ML estimates for real and hypothetical materials (not first-principles results)

At the ML-r2SCAN+rVV10 level, Al2Lu6C in P4/mmm shows a direction-averaged coefficient of linear thermal expansion (CLTE) at 300 K of 9 10⁻⁶/K.
According to ML-r2SCAN+rVV10 with HSE06 band edges, the SnO2(110) (P42/mnm)/InP(110) (F-43m) heterointerface has a VBO (SnO2 − InP) of -2.4 eV.
At the ML-r2SCAN+U level, MgMnO5P in Cc shows a CBM effective mass of 1.7 m0.
According to ML-r²SCAN, Bi2Pd9Fe in P4/mmm has a direction-averaged coefficient of linear thermal expansion (CLTE) at 300 K of 14 10⁻⁶/K.
At the ML-r²SCAN level, Pt2Ca2P in I4/m shows a predicted band gap of 0.0 eV.
According to ML-r²SCAN, amorphous 48.1P2O5·51.9TiO2 (remark: a learned potential made the glass) has a DC dielectric constant of 10.
According to ML-r²SCAN, V4Ti3Ta3Ge6 (001) in P21/m has a workfunction of 3.9 eV.
At the ML-GGA-PBEsol level, ordered NiGa0.5Al0.5 in P4/mmm shows a modulus of rigidity of 67 GPa.
At the ML-r²SCAN level, Sn3Zr8CaAs4S8 in R3 shows an incompressibility of 74 GPa.
At the ML-r²SCAN level, BiAgSbTe in R3m shows a formation energy of 0.0 eV atom⁻¹.
At the ML-r2SCAN with HSE06 band edges level, V3Sb on GaAs(001) (remark: this method failed a lab check) shows a φ_Bn of 0.7 eV.
According to ML-r²SCAN, CaSiOS2 in Pm has a hole eff. mass of 1.6 m0.